ML-r2SCAN+rVV10 gives S12H6O4·2H2O [P-1] an electron effective mass m* of 3.6 m₀.

ML-r²SCAN gives HBaBiS3 [Pnma] an electron effective mass m* of 0.52 m₀.

ML-r²SCAN gives NdMnHf2O8 [P-1] an electron effective mass m* of 4.6 m₀.

ML-r2SCAN+rVV10 gives CdHgTe2 [C2/c] an electron effective mass m* of 0.253 m₀.

ML-r2SCAN+rVV10, without spin-orbit coupling, over all directions predicts that Ca9(HTe)(OH)17 [R3m] has an electron effective mass m* of 0.70 m₀.

ML-r2SCAN+U+rVV10 predicts that Cs4MnCl6 [R-3c] has an electron effective mass m* of 0.67 m₀.

ML-r2SCAN+rVV10 gives CsNb2PS10 [Pca21] an electron effective mass m* of 4.9 m₀.

ML-r2SCAN+U gives FrGaNiO3 [Cmcm] an electron effective mass m* of 1.28 m₀.

ML-r²SCAN predicts that LaY7O12 [I212121] has an electron effective mass m* of 0.61 m₀.

ML-r²SCAN predicts that KNaIrF6 [P312] has an electron effective mass m* of 28 m₀.

ML-r2SCAN+rVV10 gives C12H16ZnN2O8 [C2/m] an electron effective mass m* of 6.2 m₀.

ML-r²SCAN gives Ba2V9Zn4O22 [I4/mmm] an electron effective mass m* of 10.3 m₀.

ML-r2SCAN+rVV10, without spin-orbit coupling, over all directions predicts that KNaCr2Te4 [P31c] has an electron effective mass m* of 0.70 m₀.

ML-r²SCAN gives SiGePd4Se8 [C2/m] an electron effective mass m* of 0.45 m₀.

ML-r2SCAN+rVV10 gives K2PbSnBr6 [R3] an electron effective mass m* of 0.77 m₀.

ML-r2SCAN+U predicts that Cd3Be2O5 [I4/mmm] has an electron effective mass m* of 0.28 m₀.

ML-r²SCAN predicts that MgCd7Zn8Se8S8 [P1] has an electron effective mass m* of 0.164 m₀.

ML-r2SCAN+rVV10 gives Li2CO3·10H2O [Cc] an electron effective mass m* of 0.62 m₀.

ML-r²SCAN gives MgSe2O7 [P-1] an electron effective mass m* of 0.70 m₀.

ML-r2SCAN+rVV10 gives C10H8Br2LiN2 [C2/c] an electron effective mass m* of 5.9 m₀.

ML-r²SCAN predicts that RuVO5 [I4/mmm] has an electron effective mass m* of 0.68 m₀.

ML-r2SCAN+U predicts that LiInGe2O6 [C2/c] has an electron effective mass m* of 0.36 m₀.

ML-r2SCAN+rVV10 predicts that KRbNaSrSnCl7 [P2/m] has an electron effective mass m* of 1.24 m₀.

ML-r²SCAN predicts that TiBi6As2P2O19 [P-1] has an electron effective mass m* of 2.12 m₀.